Ca2Cu2In (space group #156) | ML-r2SCAN meta-GGA | mean sound speed: 2.39 km/s